Surrogate-model predictions

pyrochlore Bi$_2$Ir$_2$O$_7$(111) with a hexagonal LaCu$_2$(0001) overlayer by surrogate r²SCAN+rVV10 -> work of interfacial separation 4.14 J/m^2
cubic YPt$_3$(100) with a tetragonal CuAl$_2$(110) overlayer by surrogate r²SCAN+rVV10 -> work of interfacial separation 5.2 J/m^2
hexagonal Zr$_5$Al$_3$C(10$\bar{1}$1) with a cubic Ca(111) overlayer by surrogate r²SCAN+rVV10 -> work of interfacial separation 1.91 J/m^2
orthorhombic MoP$_2$(010) with a B2 TiRe(100) overlayer by surrogate r²SCAN+rVV10 -> work of interfacial separation 4.69 J/m^2
trigonal Tm$_2$O$_2$S(0001) with a cubic Li$_2$Te(111) overlayer by surrogate r²SCAN+rVV10 -> work of interfacial separation 0.59 J/m^2
TiN(001)/rock salt-type CaO(110) by surrogate r²SCAN+rVV10 (remark: this method failed a lab check: a work of adhesion's change between two substrates) -> work of separation (WoS) 1.25 J/m^2
cubic AlSb(110) with a cubic antiperovskite K$_3$AuO(110) overlayer by surrogate r²SCAN+rVV10 -> work of interfacial separation 0.37 J/m^2
hexagonal NbSe$_2$(0001) with a fcc Au(100) overlayer by surrogate r²SCAN+rVV10 -> work of interfacial separation 1.25 J/m^2